Q: What does ML-r²SCAN on a learned potential's paths give for Be migration by the interstitial mechanism in TaZnBe (Pnma) (path: the easiest)?
A: The migration barrier is 0.58 eV.

Q: What does ML-r²SCAN give for Ru2Ta3Th (P6/mmm)?
A: The energy of formation is -0.24 eV per atom.

Q: What does ML-r²SCAN give for 4H-SiC(000-1) with a Pd overlayer?
A: The interface energy is -0.72 J/m².

Q: What does ML-r²SCAN+U give for MoO2F2 (P63)?
A: The hole mass is 5.9 m_e.